Estimates, from a fitted model

For each compound: ML-estimated rigidity [gigapascals]; ML-estimated formation enthalpy [eV/atom]; ML-estimated melting point T_m [K]
Ce0.1Zr1.9Sb: 52 -0.8 2152
NaZnI2.1F0.9: 7.2 -1.5 646
Al2O7SrYb2 (I4/mmm): 102 -3.6 2134
Cu3Pb4: 19.3 0.04 669
ZnFe2: 59 -0.02 1372
Eu2Be7Sb4As2: 38.4 -0.44 1501
Mn2S7: 26.9 -0.53 923
H10LaN3O14 (P2_1/c): 9.3 -0.9 487
GeSmY: 42.8 -0.8 2057
Cs4S25Ti21: 42.6 -1.6 1895
Mg3V0.597Bi0.995Sb0.398Te0.01: 26.9 -0.26 1125
Ca2.99Co0.01Fe1.96Al0.04Ge3O12: 74 -2.4 1713
ClI3Sn2: 8.8 -0.65 545
Zr3.04Al0.88Ta0.064Nb0.016: 49.1 -0.28 1770
Fe2.925Ca0.0786Ba0.0024Mg0.069Al1.9Si3O12: 94 -2.8 1731
MnMoZr: 59 -0.16 1863
Sn2Ga: 21.6 -0.05 439
GaNTa2: 106 -0.75 2076
Br2CeS2: 12.0 -1.6 916
Ba0.92Ni4Sb6.41Sn5.59: 45.5 -0.33 1077
AgC: 29.9 0.62 1022
Lu0.25Zr0.75: 37.6 -0.08 1829
Hf0.25Mn0.75N0.967: 113 -0.9 1992
Re3As4: 98 -0.15 1756
CrCoPd: 78 -0.01 1543
Ge2N2S: 51 -0.29 1409
phosphorus mononitride (PN): 59 -0.02 907
FeLa2Te4: 23.8 -1.3 1575
CSr2: 15.1 -0.01 1371
Ge3Mg8Si: 47.2 -0.33 1348
Co16P7Ta6: 105 -0.66 1716
AlNb2P: 99 -0.74 2135